Calculated results with some random noise added

HfZrO4, interstitially diffusing Ta [+5], ordered ferroelectric by approximate HSE06 (remark: The r2SCAN search in the smaller supercell gave a path whose top lies 0.3 eV above this path's highest saddle in that same cell; r2SCAN's barrier changed by -0.65 eV from the smaller supercell to the larger, so it may not be converged in the cell's size) -> long-range migration barrier (along [1 0 -1]) 2.31 eV